Values estimated by a neural network for materials that may not exist:

When a P4_2/mnm TiO2(100)/P6_3mc BeO(10-10) stack, lattice match 2 is calculated with ML-r2SCAN+rVV10 (remark: this method failed a lab check), the work of separation per unit area is 0.90 J m-2.
When Ca3Mg5Ge8O24 (P1) is calculated with ML-r²SCAN, the G-modulus is 55 GPa.